Sc7As3O6 in P4/mmm was studied in ML-DFT-r2SCAN, where its heat of formation equals -2.93 eV per atom.
Within ML-DFT-r2SCAN, the MnCo6Ge6 (10-12) surface in P6/mmm is found to have a surface energy of 1.50 J m-2.
Within ML-DFT-r2SCAN, the LuIr6Si4 (10-10) surface in P-6m2 is found to have a surface energy of 2.28 J m-2.
Within ML-DFT-r2SCAN, MoTi7 in Fm-3m is found to have an electron-phonon resistivity at 300 K of 92 μΩ·cm.
Within ML-DFT-r2SCAN, the (131) surface of Cu2O3 in Fdd2 is found to have an ionization potential of 6.55 eV.
the AlGaP (37.5% Al)/Al0.75Ga0.25As0.125P0.875 interface on GaAs(001) was studied in ML-HSE06 with spin–orbit coupling (remark: this method failed a lab check), where its CBM of Al0.75Ga0.25As0.125P0.875 relative to Al0.375Ga0.625P equals -0.10 eV.
amorphous In65B16Sr13N6 oxide was studied in ML-DFT-r2SCAN (remark: a learned potential made the glass), where its zero-frequency dielectric constant equals 14.0.
the La0.5Bi0.5Sc0.75In0.25O3/La0.5Y0.5LuO3 interface on LSAT(001) was studied in an ML model of a dielectric-dependent hybrid with spin–orbit coupling (remark: this method failed a lab check), where its CBM of La0.5Y0.5LuO3 relative to La0.5Bi0.5Sc0.75In0.25O3 equals 2.39 eV.